Estimated by a model fitted to DFT

| crystal | theory | work of separation [J/m^2] |
|---|---|---|
| cubic LaPd3 (100)/cubic Pd13Te3 (100) stack | surrogate r2SCAN+rVV10 | 3 |